ML-r2SCAN+rVV10 gives Sr$_2$Nb$_5$O$_9$(001) with a sodium fluoride (100) overlayer a shortest distance across of 2.25 Å.

ML-r2SCAN+rVV10 predicts that Si$_3$Ge(110) [diamond structure (100)] with a germanium selenide (001) overlayer has a shortest distance across of 2.34 Å.